Estimates, from a fitted model

# ML-estimated elastic constant c13 [GPa]
Cs3YGe2O7 = 36
ZnBrF = 19
Ca5Nd8Mn4O21 = 80
YCo3NiP = 100
Tm2AlAg2SbS8 = 41
Zr0.92Hf0.08Se2 = 9
Te0.97O0.03 (P3_221, no. 154) = 24
MgGeSe3 = 19